Surrogate-model predictions

According to ML-r²SCAN+rVV10, the YGe(111)/PtGe(001) interface has an interfacial work of separation of 2.19 J/m2.
At the ML-r²SCAN+rVV10 level, the Fe(110)/YNi<sub>2</sub>(110) interface shows an interfacial work of separation of 3.95 J/m2.